ML-HSE06 on a learned potential's paths predicts that vacancy-mediated hafnium self-diffusion in HfLa3O in Pm-3m (ion charge: 3, path: the easiest) has a migration energy ΔEm of 1.46 eV.
ML-HSE06 predicts that Er2SrSi3O10 in P2_1/m (remark: 4f levels left out) has a predicted band gap Eg of 6.68 eV.
ML-r2SCAN, from the Fermi surface predicts that In3RuLa4 in Im-3m has a ⟨ħω_p⟩ of 3.34 eV.
ML-r2SCAN+rVV10 predicts that Ni(001) deposited on YPO4(100) (remark: this method failed a lab check) has a work of separation (WoS) of 1.02 J/m².